# Approximate values from a learned model for real and hypothetical materials (not first-principles results)

At the ML-r2SCAN+rVV10 with HSE06 band edges level, monoclinic NiWO4(010)/rhombohedral Al2O3(01-12) shows a band offset CBM(NiWO4) − CBM(Al2O3) of -4.2 eV. At the ML-r2SCAN+rVV10 level, C6H6AgAlN4 (space group P21/c) shows an elastic tensor component C44 of 8 GPa.